Approximate values from a learned model for real and hypothetical materials (not calculations)

ML-DFT-r2SCAN run on Rb4B9Se9 (P-1, #2), temperature: 300 finished: isotopically pure average lattice thermal conductivity at 300 K (r2SCAN, BTE) = 0.33 W/mK
ML-DFT-r2SCAN run on Si (111) covered by YTe, with segregated N finished: areal energy density of the interface = -0.32 J/m²
ML-DFT-r2SCAN run on BaSm2PtO5 (P4/mbm, #127) (remark: without LO-TO splitting) finished: highest optical phonon frequency at Γ = 733 cm-1
ML-DFT-r2SCAN run on FeW on an Al2O3 substrate, with 2 O/nm² at the interface (remark: a learned potential made the glass) finished: unrelaxed work of separation = 2.24 J/m²
ML-r2SCAN+rVV10 with HSE06 band edges run on MgZnS2 (I-42d), S on Zn's site, in the growth that favours it most (remark: further charges may be stable) finished: defect formation energy at mid-gap = 2.26 eV
ML-DFT-r2SCAN run on amorphous Sb41Al37La22 oxide (remark: a learned potential made the glass) finished: form. energy = -2.68 eV per atom
ML-DFT-r2SCAN run on Ti3Cd on a SiO2 substrate (remark: a learned potential made the glass) finished: unrelaxed work of separation = 1.36 J/m²
ML-r2SCAN+rVV10 run on SrCd2As2(10-10) (P-3m1, #164) finished: specific surface energy = 0.86 J/m²
ML-DFT-r2SCAN run on ErMgPb (F-43m) (remark: without LO-TO splitting) finished: highest optical phonon frequency at Γ = 203 cm-1
ML-DFT-r2SCAN run on HfZrScGaCu(010) (Cmcm, #63) finished: specific surface energy = 1.50 J/m²
ML-r2SCAN+rVV10 run on VN (100)–single-layer α-In2Se3 (octahedral In down) interface finished: unrelaxed work of separation W_sep = 0.75 J/m²
ML-r2SCAN+rVV10 run on SrCaBaAs2 (Cmc2_1, #36), Ca/Sr site exchange, charge: 0 finished: formation energy of a close antisite pair = 0.37 eV
ML-DFT-r2SCAN run on HfOS (hafnium oxysulfide) (P2_13, #198) finished: shear modulus of elasticity = 65 GPa
ML-r2SCAN with HSE06 band edges run on HgGa4P4Se (R3m, #160), Si_{Ga}, in the growth that favours it most (remark: further charges may be stable) finished: defect formation energy at mid-gap = 0.46 eV
ML-DFT-r2SCAN run on a-(SiO2)0.88(TeO2)0.12 (remark: a learned potential made the glass) finished: static dielectric constant = 4.59
ML-r2SCAN+rVV10 run on KAuSe (Cmcm) finished: shear modulus of elasticity = 8.7 GPa